Surrogate-model predictions

When the Re(0001)/HfO2(001) (tetragonal zirconia type) interface is calculated with ML-predicted r²SCAN+rVV10 (remark: this method failed a lab check: a work of adhesion's change between two substrates), the ideal work of separation is 1.8 J/m².
When a RuAl(100) [Pm-3m]/NdSe(100) [Fm-3m] stack is calculated with ML-predicted r²SCAN+rVV10, the ideal work of separation is 3.46 J/m².